Ca2Rh3AuAs4 in P-4m2
functional: ML-r2SCAN meta-GGA
product of resistivity and mean free path: 14.6 ×10⁻¹⁶ Ω m²

Au5HgSi in P4/mmm
functional: ML-r2SCAN meta-GGA
product of resistivity and mean free path: 11.4 ×10⁻¹⁶ Ω m²

Y3InSe2 in Immm
functional: ML-r2SCAN+rVV10
product of resistivity and mean free path: 39.5 ×10⁻¹⁶ Ω m²

Ac2IrCu2 in C2/m
functional: ML-r2SCAN meta-GGA
product of resistivity and mean free path: 24.0 ×10⁻¹⁶ Ω m²